ML-r2SCAN+rVV10 with HSE06 band edges predicts that the cubic BeS(110)/cubic RbF(100) interface has an electron barrier from RbF into BeS of -2.78 eV.
ML-r2SCAN+rVV10 with HSE06 band edges predicts that the tetragonal Ba<sub>2</sub>ZrO<sub>4</sub>(001)/tetragonal HgCdTe<sub>2</sub>(100) [zincblende (110)] interface, lattice match 2 has an electron barrier from HgCdTe<sub>2</sub> into Ba<sub>2</sub>ZrO<sub>4</sub> of 2.63 eV.
ML-r2SCAN+rVV10 with HSE06 band edges predicts that Fm-3m PbS(100) on R-3m AgScO2(01-12) has an electron barrier from AgScO<sub>2</sub> into PbS of -1.47 eV.
ML-r2SCAN+rVV10 with HSE06 band edges gives Fm-3m PbSe(111) on P63/mmc MoSe2(0001), fit 2 an electron barrier from MoSe<sub>2</sub> into PbSe of 0.00 eV.
ML-r2SCAN+rVV10 with HSE06 band edges predicts that the InSe(0001) (P-6m2)/B1 LiF(100) interface has an electron barrier from LiF into InSe of -5.64 eV.
ML-r2SCAN+rVV10 with HSE06 band edges gives Fd-3m Si(110) on Imma Zn2SnO4(010) [spinel (110)] an electron barrier from Zn<sub>2</sub>SnO<sub>4</sub> into Si of 0.53 eV.
ML-r2SCAN+rVV10 with HSE06 band edges gives P-3m1 SrMg2Sb2(10-11) on I-42d CuGaSe2(110) an electron barrier from CuGaSe<sub>2</sub> into SrMg<sub>2</sub>Sb<sub>2</sub> of 0.47 eV.
ML-r2SCAN+rVV10 with HSE06 band edges predicts that the cubic RbI(100)/orthorhombic RuSb<sub>2</sub>(110) interface, lattice match 2 has an electron barrier from RuSb<sub>2</sub> into RbI of 2.48 eV.
ML-r2SCAN+rVV10 with HSE06 band edges gives Pnma Bi2S3(100) on P-4m2 InGaSb2(112) [zincblende (110)] an electron barrier from InGaSb<sub>2</sub> into Bi<sub>2</sub>S<sub>3</sub> of -0.43 eV.
ML-r2SCAN+rVV10 with HSE06 band edges predicts that the rhombohedral CaCN<sub>2</sub>(01-12)/cubic Bi<sub>2</sub>Sn<sub>2</sub>O<sub>7</sub>(110) interface has an electron barrier from Bi<sub>2</sub>Sn<sub>2</sub>O<sub>7</sub> into CaCN<sub>2</sub> of 2.47 eV.
ML-r2SCAN+rVV10 with HSE06 band edges gives the cubic KMgF<sub>3</sub>(100)/tetragonal InGaP<sub>2</sub>(001) [zincblende (100)] interface an electron barrier from InGaP<sub>2</sub> into KMgF<sub>3</sub> of 3.27 eV.
ML-r2SCAN+rVV10 with HSE06 band edges gives the tetragonal Ba<sub>2</sub>CaWO<sub>6</sub>(110)/hexagonal WS<sub>2</sub>(0001) interface, lattice match 2 an electron barrier from WS<sub>2</sub> into Ba<sub>2</sub>CaWO<sub>6</sub> of 1.91 eV.